Lu2TiS5 (space group C2/m, #12), at 300 K by ML-r2SCAN+rVV10 -> isotopically pure κ_ph 4 W/(m K)
La3AlSe6 (061) (space group Cmc21, #36) by ML-r2SCAN meta-GGA -> specific surface energy 0.5 J/m^2
BeZnSe2 (space group Cm), Zn on Se's site by ML-HSE06 hybrid DFT (remark: further charges may be stable) -> (-/0) charge transition level above the VBM 2.4 eV
Sc4Tl2Sn6O21 (space group P-1, #2) by ML-HSEsol (remark: without LO-TO splitting) -> highest phonon wavenumber at q = 0 (without LO–TO splitting) 738 cm^-1
Si(110)–TaNi2 interface, with segregated Cl by ML-r2SCAN with HSE06 band edges (remark: this method failed a lab check) -> electron injection barrier 0.4 eV
ordered Hf0.75Ti0.25O2 (space group P-1, #2) by ML-r2SCAN meta-GGA -> direction-averaged phonon thermal conductivity of the isotopically pure crystal at 300 K from the Boltzmann transport equation with r2SCAN 5 W/(m K)
Ti2N(110) (anti-rutile type) with a Re(0001) overlayer by ML-r2SCAN+rVV10 (remark: this method failed a lab check) -> W_sep 3.9 J/m^2
Cs2Au2Se3 (space group C2/c, #15) by ML-r2SCAN and r2SCAN+rVV10 -> static k value 8
La2Au3Mn4Al (space group P-4m2) by ML-r2SCAN meta-GGA -> ħω_p 2.2 eV
Ba4Ni5Ir2Rh8 (10-1) (space group Pm, #6) by ML-RPBE -> oxygen adsorption energy calculated with the RPBE functional -0.6 eV
ordered Cd0.75Hg0.25S (space group P-43m, #215), interstitial O atom (O_i) by an ML model of the study of a defect (r2SCAN, against HSE06's band edges) (remark: further charges may be stable) -> defect formation energy E_f (E_F at midgap, most favorable chemical potentials) 1.9 eV
YSb on GaN(000-1) by ML-r2SCAN meta-GGA -> energy per unit interface area 0.8 J/m^2
ordered Al0.5Ga0.5OF (space group P2/c, #13) by ML-r2SCAN meta-GGA -> electron band mass 0.4 m_e
WSb2O6 (space group Pc, #7), Va_O migration, ion charge: 2, path: the easiest by ML-HSE06 on a learned potential's paths -> migration energy 0.7 eV
amorphous Pd–Ta–Hf–Ti (31 at.% Pd, 30 at.% Ta, 23 at.% Hf and 16 at.% Ti) by ML-r2SCAN meta-GGA (remark: a learned potential made the glass) -> formation energy -0.2 eV per atom
amorphous Al0.5La0.5O1.29N0.14 on GaAs by ML-r2SCAN with hybrid band edges (remark: a learned potential made the glass; this method failed a lab check) -> conduction band offset (CBO, barrier for electrons) 2.0 eV